Approximate values: calculated results with some random noise added.

Q: What is the approximate hybrid DFT (HSE06) E_b for neutral pair from neutral constituents (positive means attraction) for La incorporated on the Zr sublattice neighboring Ta incorporated on the Zr sublattice in monoclinic ZrO2 (P2_1/c)? A: about 4.1 eV.
For Sb for Si in plane 1 (site 1, with 4 Si as neighbours) at a contact of amorphous Pt0.50Si0.50 on Si, sample 1, the shift in the Schottky barrier for electrons expected from approximate r2SCAN (VASP, relaxed) is about -0.17 eV.
The table lists the approximate r2SCAN (Ansatz, on VASP's structure) shift in the Schottky barrier for electrons for Ga for Si in the film (site 6, with 7 Ti as neighbours) at a contact of amorphous Ti0.50Si0.50 on Si, sample 15 as about 0.0 eV.
The table lists the approximate r2SCAN+rVV10 with HSE06 band edges electron Schottky barrier for tetragonal La2BiO2(103) on rhombohedral CaGa2As2(10-14) (remark: this method failed a lab check: a barrier's change between two metals on one substrate) as about 0.59 eV.
